A fitted model's guesses for real and hypothetical materials

formula	symmetry	case	theory	remark	result
Y-Sc-Ag-Au compound Y<sub>3</sub>Sc<sub>3</sub>Ag<sub>5</sub>Au	Pm	-	ML-DFT-PBEsol	-	shear elastic modulus 26 GPa
Pt-Ag compound Pt<sub>3</sub>Ag	R-3m	-	ML-DFT-r2SCAN	-	shear elastic modulus 67 GPa
MoSi-terminated Mo<sub>3</sub>Si(001)/CoAl(110) interface	-	-	ML-r2SCAN+rVV10	this method failed a lab check	interface separation energy 3.8 J m⁻²
rubidium potassium sodium bromide RbKNa<sub>2</sub>Br<sub>4</sub>	P2/m	-	ML-r2SCAN+rVV10	-	electron effective mass m* 0.4 mₑ
zinc tungsten oxide ZnWO<sub>4</sub>	P2/c	-	ML-PBEsol+U	-	total (electronic + ionic) dielectric constant 19
YPt2B2C	I4/mmm	-	ML-DFT-r2SCAN	-	intrinsic resistivity at 300 K 48 μΩ cm
ReBi3	P21/m	-	ML-DFT-HSE06	-	estimated E<sub>gap</sub> 0.0 eV
NaMoP<sub>2</sub>O<sub>7</sub>	P2<sub>1</sub>/c	(010) slab	ML-r2SCAN+U	-	ionisation energy 5.4 eV
Na9Tl18RhO2F12	P2/m	-	ML-r2SCAN+rVV10	-	estimated E<sub>gap</sub> 0.1 eV
YSn3 on CdTe(001)	-	-	ML-r2SCAN with HSE06 band edges	this method failed a lab check	n-type SBH 0.0 eV
Mg-Ti-Be-Co compound Mg<sub>3</sub>Ti<sub>12</sub>Be<sub>2</sub>Co<sub>15</sub>	R3m	-	ML-DFT-r2SCAN	-	estimated E<sub>gap</sub> 0.0 eV
radium nickel oxide RaNiO<sub>3</sub>	R-3m	-	ML-DFT-HSE06	-	estimated E<sub>gap</sub> 2.3 eV
Li2SrSb2O7	Cmcm	-	ML-DFT-HSE06	-	optical dielectric constant 3.5
Fd-3m MgAl2O4(100) on F-43m SnGe(110), fit 2	-	-	ML-r2SCAN+rVV10	this method failed a lab check	work of separation per unit area 1.4 J m⁻²
GeAs2O7	P21	-	ML-DFT-r2SCAN	-	electronic part of the relative permittivity at the r²SCAN level 3.1
BaSr<sub>2</sub>GaAgAu<sub>4</sub>	I4mm	-	ML-DFT-r2SCAN	-	B<sub>0</sub> 50 GPa
Ir-Be compound Ir<sub>2</sub>Be	Pnnm	-	ML-DFT-r2SCAN	-	estimated E<sub>gap</sub> 0.0 eV
FeTiTeO<sub>6</sub>	P4<sub>2</sub>nm	-	ML-PBEsol+U	-	optical dielectric constant 6.1
Cs<sub>5</sub>K<sub>5</sub>Na<sub>2</sub>Ce<sub>4</sub>S<sub>12</sub>O<sub>48</sub>	C2/m	-	ML-r2SCAN+U	without LO-TO splitting	top zone-centre optical mode 1260 1/cm
TlTa(PO<sub>4</sub>)<sub>2</sub>	P-3m1	Tl vacancy	ML-r2SCAN with HSE06 band edges	further charges may be stable	(0/1-) acceptor level above the valence band 1.3 eV
1L ZrSe<sub>2</sub> contacted by In(101)	-	-	ML-r2SCAN+rVV10	-	unrelaxed work of separation W<sub>sep</sub> 0.6 J m⁻²
amorphous Zr–Te–Ti–O (22.7 at.% Zr, 6.7 at.% Te, 4 at.% Ti and 66.7 at.% O)	-	-	ML-r2SCAN+rVV10	a learned potential made the glass	ΔE<sub>form</sub> -3.1 eV per atom
amorphous Si18Sb11Te71	-	-	ML-r2SCAN+D3	a learned potential made the glass	estimated band gap (tail states excluded) 1.1 eV
europium lutetium gallium boride EuLuGa<sub>6</sub>B<sub>6</sub>	I4<sub>1</sub>/amd	-	ML-DFT-r2SCAN	-	heat of formation -0.3 eV per atom
HfZrSi<sub>2</sub>S<sub>8</sub>	I-4m2	-	ML-DFT-HSE06	-	optical dielectric constant 6.7
Al<sub>16</sub>Hf<sub>7</sub>GeO<sub>40</sub>	Pmm2	(001) slab	ML-DFT-r2SCAN	-	specific surface energy 1.4 J m⁻²
Cr impurity in HCP Co at T = 800 K	-	-	ML-DFT-r2SCAN	-	grain boundary segregation free energy -0.2 eV
manganese cobalt antimonide Mn<sub>4</sub>CoSb<sub>2</sub>	I4/mcm	-	ML-DFT-r2SCAN	-	estimated E<sub>gap</sub> 0.0 eV
lanthanum gallium oxide LaGa<sub>3</sub>O<sub>6</sub>	I-4m2	(100) slab	ML-r2SCAN+rVV10	-	specific surface energy 1.2 J m⁻²
GaN covered by NdBO<sub>3</sub>	-	-	ML-r2SCAN with hybrid band edges	a learned potential made the glass; this method failed a lab check; 4f levels left out	conduction band offset (barrier for electrons) 2.5 eV
Ag<sub>3</sub>Mn(AsO<sub>4</sub>)<sub>2</sub>	P-1	-	ML-r2SCAN+U and HSE06	-	optical dielectric constant 4.1
LiCu<sub>3</sub>Ag<sub>2</sub>P<sub>3</sub>O<sub>12</sub>	P-4	-	ML-r2SCAN and HSE06	-	optical dielectric constant 3.3